Output of a DFT surrogate for materials that may not exist (not calculations).

Calculations on a BiAl₀.₇₅Sc₀.₂₅O₃/silver antimonate heterostructure grown on LaAlO₃(001) with an ML model of a dielectric-dependent hybrid + SOC (remark: this method failed a lab check) yield a VBO (BiAl₀.₇₅Sc₀.₂₅O₃ relative to AgSbO₃) of 0.28 eV.
With ML-r2SCAN+rVV10 with HSE06 band edges, we obtain for I-42m Cu2CdGeTe4(001) on F-43m ZnS(110) a VBO (Cu₂CdGeTe₄ relative to ZnS) of 2.01 eV.
Calculations on a neutral N-site vacancy (VN) in Hf₃IrO₂N₄ [Ibca] (N-rich) with ML-r2SCAN meta-GGA yield a formation energy E_f of 1.03 eV.
Calculations on Cu2OF2 [C2/m] with ML-HSEsol yield a heat of formation of -1.35 eV atom⁻¹.
Calculations on La on Sr's site in Ba2SrO3 [Immm] (in the growth that favours it most) with ML-r2SCAN with HSE06 band edges (remark: further charges may be stable) yield an E_form (E_F at midgap) of -1.71 eV.
Calculations on the amorphous SiO₂/HfO₂ interface modified by an oxide layer of 75 at.% Ag and 25 at.% In on a cation basis with ML-r2SCAN meta-GGA (remark: a learned potential made the glass; this method failed a lab check; the HfO2 is largely crystalline) yield a gate threshold voltage shift of -0.812 V.
Calculations on a ScPt₃ (100)/scandium diboride (11-20) stack with ML-r2SCAN+rVV10 (remark: this method failed a lab check) yield a separation work of 4.38 J m⁻².
Calculations on the (111) surface of ZnWO4 [P2/c] with ML-r2SCAN+rVV10 yield a surface energy γ of 0.97 J m⁻².
Calculations on GeTe2 [I-42d] with ML-HSE06+D3 yield an estimated band gap E_g of 0.75 eV.
With ML-r2SCAN+rVV10, we obtain for amorphous Nb–Ge–Se (27 at.% Nb, 4 at.% Ge and 69 at.% Se) (remark: a learned potential made the glass) a formation energy relative to the pure elements of -0.58 eV atom⁻¹.
Calculations on HfTa₂ [C2/m] with ML-r2SCAN meta-GGA yield a B_0 of 159 GPa.
With ML-r2SCAN+rVV10 with HSE06 band edges, we obtain for alumina (01−12) (corundum structure) covered by antimony (0001) a φ_Bn of 4.69 eV.